Estimated by a model fitted to DFT

## SiC (P63mc), interstitial Zr atom in the +2 charge state, 4H
surrogate HSE06 results
hopping barrier for long-range diffusion: 2.24 eV